Machine-learning estimates, not calculations

the Ag(001)/LiF(110) (rock salt structure) interface was studied in ML-r2SCAN+rVV10 (remark: this method failed a lab check: a work of adhesion's change between two substrates), where its interfacial work of separation equals 0.47 J/m2.
RbBr(100) [Fm-3m] grown on LiOH(001) [P4/nmm] was studied in ML-r2SCAN+rVV10, where its interfacial work of separation equals 0.28 J/m2.
Within ML-r2SCAN+rVV10, LaPd3(111) [Pm-3m] grown on BeSe(110) [F-43m] (remark: this method failed a lab check: work of separation) is found to have an interfacial work of separation of 1.1 J/m2.
Within ML-r2SCAN+rVV10, Fm-3m Au(111) on C2/m CoGe(100) is found to have an interfacial work of separation of 2.13 J/m2.
MgV2O6(001) [C2/m] grown on BN(110) [F-43m] was studied in ML-r2SCAN+rVV10, where its interfacial work of separation equals 1.78 J/m2.
Within ML-r2SCAN+rVV10, Ag(001) on Ta2C(0001) (anti-CdI2 structure) (remark: this method has passed no lab check, and failed one on pairs that react) is found to have an interfacial work of separation of 3.27 J/m2.
Within ML-r2SCAN+rVV10, YPtSb(110) [F-43m] grown on NaErS2(10-14) [R-3m] is found to have an interfacial work of separation of 0.88 J/m2.
Within ML-r2SCAN+rVV10, YSi2(001) [I41/amd] grown on Ti2O(01-11) [P-3m1] is found to have an interfacial work of separation of 2.72 J/m2.
YPt3(100) [Pm-3m] grown on CaGeN2(100) [I-42d] was studied in ML-r2SCAN+rVV10 (remark: this method failed a lab check: work of separation), where its interfacial work of separation equals 2.74 J/m2.
WS2(0001) [P63/mmc] grown on SrAgP(10-10) [P63/mmc] was studied in ML-r2SCAN+rVV10, where its interfacial work of separation equals 0.4 J/m2.
Within ML-r2SCAN+rVV10, ScS(100) [Fm-3m] grown on Pd7Se4(010) [P21212] is found to have an interfacial work of separation of 2.04 J/m2.
Within ML-r2SCAN+rVV10, the Ca(111)/YB6(111) (calcium hexaboride structure) interface (remark: this method has passed no lab check, and failed one on pairs that react) is found to have an interfacial work of separation of 1.7 J/m2.
Y5Ge3(10-10) [P63/mcm] grown on Zr2InN(0001) [P63/mmc] was studied in ML-r2SCAN+rVV10, where its interfacial work of separation equals 3.07 J/m2.
Within ML-r2SCAN+rVV10, Pd7Se4(100) [P21212] grown on SmRh(110) [Pm-3m] is found to have an interfacial work of separation of 2.71 J/m2.
Ti2AlC(0001) [P63/mmc] grown on Pr2O3(0001) [P-3m1] was studied in ML-r2SCAN+rVV10 (remark: this method failed a lab check: work of separation), where its interfacial work of separation equals 2.27 J/m2.
R-3m GeSb2Te4(0001) on R-3m Bi2Te3(0001) was studied in ML-r2SCAN+rVV10, where its interfacial work of separation equals 0.32 J/m2.
Within ML-r2SCAN+rVV10, P63/mmc Zr(0001) on Pm-3m LiTl(111) is found to have an interfacial work of separation of 2.05 J/m2.
I4/mcm Ir3Si(001) on P4132 Ta3Al2C(100) was studied in ML-r2SCAN+rVV10, where its interfacial work of separation equals 6.1 J/m2.
Within ML-r2SCAN+rVV10, Fm-3m KBr(100) on P42/m PdS(001) is found to have an interfacial work of separation of 0.46 J/m2.
Within ML-r2SCAN+rVV10, KGa3(112) [I-4m2] grown on LaOF(100) [P4/nmm] is found to have an interfacial work of separation of 0.65 J/m2.
Within ML-r2SCAN+rVV10, Im-3m Na(111) on I4/mcm Zr2Ni(110) is found to have an interfacial work of separation of 1.21 J/m2.
Within ML-r2SCAN+rVV10, LaTe(100) [Fm-3m] grown on MgSe2(100) [Pa-3] (remark: this method failed a lab check: work of separation) is found to have an interfacial work of separation of 1.63 J/m2.
Within ML-r2SCAN+rVV10, ZrO2(101) [P42/nmc] grown on Sc2O2S(0001) [P63/mmc] is found to have an interfacial work of separation of 2.3 J/m2.
CsS(010) [Immm] grown on CdBr2(0001) [P63mc] [4H polytype] was studied in ML-r2SCAN+rVV10, where its interfacial work of separation equals 0.22 J/m2.